Estimated by a model fitted to DFT

Compound  Theory  Remark  Work of separation [J m-2]
Cmcm BaPd(010) on I4/mcm CuAl2(110)  surrogate r2SCAN+rVV10  -  1.6
film of tetragonal VNi<sub>3</sub>(112) on CsCl-type TbZn(111)  surrogate r2SCAN+rVV10  -  3.5
film of orthorhombic MgGeN<sub>2</sub>(120) on scheelite CaWO<sub>4</sub>(101)  surrogate r2SCAN+rVV10  -  1.2
film of tetragonal Ni<sub>3</sub>P(101) on hexagonal BN(0001)  surrogate r2SCAN+rVV10  this method failed a lab check: work of separation  0.6
film of TaN(11-20) (P-62m) on zircon-type ZrSiO<sub>4</sub>(110)  surrogate r2SCAN+rVV10  this method failed a lab check: work of separation  1.2
P4/mbm V3B2(201) on P63/mmc Hf3Al3C5(0001)  surrogate r2SCAN+rVV10  -  3.3
film of orthorhombic PtO<sub>2</sub>(110) on rhombohedral Ba<sub>2</sub>BiSbO<sub>6</sub>(01-12)  surrogate r2SCAN+rVV10  -  1.2
film of tetragonal MnGa(001) on rhombohedral RbHoS<sub>2</sub>(0001)  surrogate r2SCAN+rVV10  this method failed a lab check: work of separation  0.2
film of cubic MgAu(100) on tetragonal TiAl<sub>3</sub>(001)  surrogate r2SCAN+rVV10  -  2.8
film of cubic PtP<sub>2</sub>(100) on cubic SiGe(110)  surrogate r2SCAN+rVV10  -  2.4
film of hexagonal Be(10-10) on tetragonal InBi(001)  surrogate r2SCAN+rVV10  -  0.8
film of hexagonal Dy(0001) on hcp Lu(10-11)  surrogate r2SCAN+rVV10  -  2.4